Predictions of a model fitted to DFT (not simulated directly):

| compound | symmetry | case | method | remark | result |
|---|---|---|---|---|---|
| monoclinic Bi8Ti4O21 | C2 | W_Bi center, growth conditions giving the lowest defect formation energy | ML-r²SCAN with HSE06 band edges | further charges may be stable | defect formation enthalpy with the Fermi energy at midgap 0.73 eV |
| monoclinic Li3BN2 | - | Si_B center, growth conditions giving the lowest defect formation energy | ML-r²SCAN with HSE06 band edges | further charges may be stable | defect formation enthalpy with the Fermi energy at midgap 2.37 eV |
| rhombohedral Sb4SeS2 | R-3m | - | ML-r2SCAN | - | ħω_p 0.95 eV |
| film of Sc2O3 (100) on NdN (100) | - | - | ML-r²SCAN+rVV10 with HSE06 band edges | 4f levels left out | VBO (Sc2O3 − NdN) -3.15 eV |
| monoclinic Ga8Ge2O15 | C2/m | - | ML-r2SCAN | - | G-modulus 63 GPa |
| amorphous Fe64Al30Zr6 | - | - | ML-r2SCAN | a learned potential made the glass; the modulus is about 15% above a fully relaxed glass's | E 132 GPa |
| orthorhombic TbZr2Mn3Fe3 | Pmn21 | - | ML-r2SCAN | - | ħω_p 1.78 eV |
| non-crystalline GeTeSe (atomic ratio Ge:Te:Se = 31:15:54) | - | - | ML-r²SCAN+rVV10 | a learned potential made the glass | mass density 4.44 g cm⁻³ |
| amorphous As18Ga33S32Te17 | - | - | ML-r²SCAN+rVV10 | a learned potential made the glass | energy of formation ΔEf -0.39 eV/atom |
| tetragonal SrHfN2 | I-42d | - | ML-r2SCAN | - | εs 14.6 |
| monoclinic Y5Si2 | C2/c | V_Y (q = 0) center, yttrium-rich environment | ML-r2SCAN | - | defect formation enthalpy ΔHf 1.65 eV |
| Y (10-10)/single-layer MoSe2 junction | - | - | ML-r²SCAN+rVV10 with HSE06 band edges | this method failed a lab check | φBn 0.83 eV |
| tetragonal Sc3Ta2TiAs3Pd12 | P4/mmm | - | ML-r2SCAN | - | predicted band gap Eg 0.00 eV |
| film of BaMg2Sb2 (0001) on Ge (100) | - | - | ML-r²SCAN+rVV10 with HSE06 band edges | - | VBO (BaMg2Sb2 − Ge) -0.58 eV |
| Y4SiTe2S | P2/m | - | ML-r²SCAN+rVV10 | - | bulk modulus B0 74 GPa |
| rhombohedral La4Zn2Ge3Au9 | R3m | - | ML-r2SCAN | - | bulk modulus B0 92 GPa |
| Hf-terminated SrHfO3 (101) with an Ir (001) overlayer | - | - | ML-r²SCAN+rVV10 with HSE06 band edges | - | φBn 3.14 eV |
| Fm-3m LaMg3(100) on Fm-3m ErSb(100), fit 2 | - | - | ML-r²SCAN+rVV10 | this method failed a lab check | interface separation energy 1.31 J/m2 |
| orthorhombic MgPdP2O7(001) surface | Imma | from the bulk band edges | ML-r2SCAN | - | ionization energy 6.76 eV |
| tetragonal MgGa2SnAs4 | I-4 | - | ML-r²SCAN+rVV10 | - | bulk modulus B0 63 GPa |
| SiO2/HfO2 (amorphous, oxide dipole layer with V/Po = 75/25) | - | - | ML-r2SCAN | a learned potential made the glass; this method failed a lab check; the HfO2 is largely crystalline | threshold voltage shift -0.601 V |
| BiOCl (001) with a Pd (001) overlayer | - | - | ML-r²SCAN+rVV10 | this method failed a lab check | work of interfacial separation per unit area 0.68 J/m2 |
| rhombohedral Mg2As2Se6(10-14) surface | R-3 | from the bulk band edges | ML-r²SCAN+rVV10 | - | ionization energy 6.08 eV |
| orthorhombic Mn5SiO12 | Cmmm | N_O center | ML-r²SCAN with HSE06 band edges | further charges may be stable | charge-state transition level (0/-) referenced to the VBM 1.59 eV |
| CoV5ZnS2 | I-4m2 | (118) surface | ML-r2SCAN | - | surface formation energy 1.60 J/m2 |
| cubic ZrWCoSn | F-43m | - | ML-r2SCAN | - | predicted band gap Eg 0.00 eV |
| Ti5Al3N | P63/mcm | neutral N vacancy, N-rich | ML-r2SCAN | - | defect formation enthalpy ΔHf 4.03 eV |
| amorphous Si70Cu30 oxynitride with 14% N | - | - | ML-r2SCAN | a learned potential made the glass | static k value 6.01 |
| tetragonal CsCuAsO4 | I-4 | - | ML-r2SCAN | - | effective mass of electrons 17.3 m_0 |
| monoclinic BeSc2VO6 | P21/c | - | ML-r²SCAN+U | - | predicted band gap Eg 1.23 eV |
| orthorhombic P3AsS6(110) surface | Cmc21 | from the bulk band edges | ML-HSE06 | - | ionization energy 6.57 eV |
| amorphous Si55La45 oxynitride with 27% N | - | - | ML-r2SCAN | a learned potential made the glass | per-atom formation energy -2.78 eV/atom |